Values estimated by a neural network for materials that may not exist (not simulated directly)

* amorphous Zr0.7Si0.3O2 on InAlAs2: ML-r²SCAN with hybrid band edges (remark: a learned potential made the glass; this method failed a lab check) electron barrier 1.7 eV
* 4H-SiC/Y0.6Al0.4O1.5 interface: ML-r²SCAN with hybrid band edges (remark: a learned potential made the glass; this method failed a lab check) electron barrier 0.6 eV
* amorphous Al0.9Sn0.1O0.94N0.4 on GaN: ML-r²SCAN with hybrid band edges (remark: a learned potential made the glass; this method failed a lab check) electron barrier 0.9 eV
* gallium nitride/Y0.7Nb0.3O1.8 interface: ML-r²SCAN with hybrid band edges (remark: a learned potential made the glass; this method failed a lab check) electron barrier 1.2 eV